Estimates, from a fitted model

Update: V0.04Cr0.96 (Im-3m) ML-estimated lattice constant a is 3.137 Å.